Estimated by a model fitted to DFT

4H-SiC (P63mc), silicon in place of one carbon atom next to interstitial lithium / surrogate HSE06 / binding energy in the neutral charge state 0.36 eV